Estimates, from a fitted model

What's the ML-estimated hardness of Cd<sub>2</sub>As? It's 1.72 GPa.

HoGa12 has a room-temperature ML-estimated hardness of 4.93 GPa.